Surrogate-model predictions

## 4H-SiC (P63mc), B on Si's site next to F on C's site
ML-predicted DFT-HSE06 results
remark: shallow levels aren't counted
(2+/+) double donor level above the valence band: 1.81 eV

## ceria (CeO2), N–F defect pair (N_i–F_O)
surrogate DFT-HSE06 results
E_bind (F_O^{+} + N_i^{2+} -> (F_O-N_i)^{3+}, energy cost of separating the pair): -0.1 eV

## HfSiO4 (I41/amd), W on Hf's site next to interstitial Na
surrogate DFT-HSE06 results
remark: shallow levels aren't counted
(2−/3−) triple acceptor level below the conduction band: 0.9 eV

## monoclinic HfO2 (P21/c), vacancy–Y defect pair (v_Hf–Y_Hf)
estimated DFT-HSE06 results
E_bind (Y_Hf^{-} + v_Hf^{2-} -> (Y_Hf-v_Hf)^{3-}, energy cost of separating the pair): 0.09 eV

## B4 ZnO, Si–Cl defect pair (Si_Zn–Cl_O)
estimated DFT-HSE06 results
E_bind (Cl_O^{+} + Si_Zn^{2+} -> (Cl_O-Si_Zn)^{3+}, energy cost of separating the pair): -1.72 eV

## CdTe (F-43m), Si migration by the interstitial mechanism, zinc-blende, charge +2
ML-DFT-HSE06 results
migration barrier: 0.77 eV

## C (Fd-3m), interstitial Be next to interstitial Mn
estimated DFT-HSE06 results
E_bind (neutral defects, energy cost of separating the pair): 1.96 eV

## tetragonal SrTiO3 (I4/mcm), Hf on Ti's site next to interstitial Cr
ML-estimated DFT-HSE06 results
E_bind (neutral defects, energy cost of separating the pair): -0.03 eV

## bromellite (BeO), Nb–Hf defect pair (Nb_Be–Hf_Be)
surrogate DFT-HSE06 results
remark: shallow levels aren't counted
(−/2−) double acceptor level above the valence band: 8.66 eV

## wurtzite AlN (P63mc), Br on N's site next to W on Al's site
ML-estimated DFT-HSE06 results
E_bind (EF = Ev + Eg/2, energy cost of separating the pair): -0.41 eV

## θ-Al2O3 (C2/m), N–C defect pair (N_i–C_Al)
ML-DFT-HSE06 results
E_bind (C_Al^{+} + N_i^{+} -> (C_Al-N_i)^{2+}, energy cost of separating the pair): 1.12 eV

## rutile TiO2 (P42/mnm), interstitial Cr (Cr_i) diffusion, doubly positive
estimated DFT-r2SCAN results
migration barrier: 1.48 eV

## zinc blende GaAs, Ge–B defect pair (Ge_Ga–B_Ga)
surrogate DFT-HSE06 results
E_bind (EF = Ev + Eg/2, energy cost of separating the pair): -0.03 eV

## bixbyite In2O3 (Ia-3), Si on In's site next to interstitial Co
ML-predicted DFT-HSE06 results
E_bind (neutral defects, energy cost of separating the pair): 0.16 eV

## α-quartz SiO2, Fe–Al defect pair (Fe_i–Al_Si)
ML-estimated DFT-HSE06 results
remark: shallow levels aren't counted
(0/−) acceptor level above the valence band: 5.56 eV

## 2H-WS2, Si–Be defect pair (Si_W–Be_W)
ML-predicted DFT-HSE06 results
E_bind (Be_W^{0} + Si_W^{0} -> (Be_W-Si_W)^{0}, energy cost of separating the pair): 0.68 eV